Within an ML model of a dielectric-dependent hybrid + SOC, the β-AlGaO$_3$/β-(Al$_{0.375}$Ga$_{0.625}$)$_2$O$_3$ heterojunction, pseudomorphic on β-Al$_{1.25}$In$_{0.25}$Ga$_{0.5}$O$_3$($\bar{2}$01) (remark: this method failed a lab check) is found to have an electron barrier from the first layer into the second of -0.26 eV. Within ML-DFT (r2SCAN), K$_2$TlInF$_6$ [R$\bar{3}$, rhombohedral] is found to have a formation energy of -2.73 eV per atom. Within ML-DFT (r2SCAN), a (111)-oriented LaRh$_3$GeB surface [Cmcm, orthorhombic] is found to have a surface energy of 1.63 J/m². Within ML-r2SCAN+rVV10 with HSE06 band edges, the hexagonal InN (10$\bar{1}$0)/rhombohedral Ba$_2$NF (01$\bar{1}$2) heterointerface, fit 3 is found to have a valence offset (film less substrate) of -0.76 eV. Within ML-HSE06 + SOC, the InAlAs (In content 12.5%)/GaAs$_{0.3125}$P$_{0.4375}$Sb$_{0.25}$ heterojunction, pseudomorphic on InP(001) (remark: this method failed a lab check) is found to have an electron barrier from the first layer into the second of -0.19 eV. Within ML-r2SCAN with HSE06 band edges, Sr on β-Ga2O3(001) (remark: this method failed a lab check) is found to have an electron barrier of -0.13 eV. Within ML-hybrid DFT (HSE06), melt-quenched amorphous lanthanum aluminum tellurium oxynitride (Al/(La+Al+Te) = 0.3, Te/(La+Al+Te) = 0.21, N/(N+O) = 0.2) (remark: a learned potential made the glass) is found to have a predicted gap with tail states of 3.58 eV. hexagonal WS$_2$ (0001) on rhombohedral Al$_2$O$_3$ (01$\bar{1}$2) was studied in ML-r2SCAN+rVV10 (remark: this method failed a lab check), where its work of separation equals 0.43 J/m². a (22$\bar{1}$)-oriented Mn$_3$In$_2$Cl$_8$ surface [C2/m, monoclinic] was studied in ML-DFT (r2SCAN), where its surface energy equals 0.12 J/m². Within ML-r2SCAN+rVV10, tetragonal Sr$_4$P$_2$O (001) on orthorhombic Ag$_3$PS$_4$ (010) (remark: this method failed a lab check) is found to have a work of separation of 0.87 J/m². Within ML-r2SCAN with hybrid band edges, the a-Ti$_{0.7}$Ge$_{0.3}$O$_2$/GaN interface (remark: a learned potential made the glass; this method failed a lab check) is found to have an electron barrier of 1.05 eV. Within ML-r2SCAN+U and HSE06, NaSiB3As4O17 [P-1] is found to have a static dielectric constant of 7.0. amorphous SiO2/HfO2 with an oxide layer of 75% Nd and 25% Al was studied in ML-DFT (r2SCAN) (remark: a learned potential made the glass; this method failed a lab check; the HfO2 is largely crystalline), where its threshold shift equals -0.455 V. melt-quenched amorphous As$_{0.44}$Sb$_{0.2}$Te$_{0.13}$Se$_{0.23}$ was studied in ML-hybrid DFT (HSE06) (remark: a learned potential made the glass), where its predicted gap without tail states equals 1.55 eV. Within ML-DFT (PBEsol), OsRh$_2$ [P$\bar{3}$m1, trigonal] is found to have a bulk modulus of 334 GPa. Within ML-r2SCAN+rVV10, amorphous As13Ge7Se63Te17 (remark: a learned potential made the glass) is found to have a density of 4.59 g/cm³.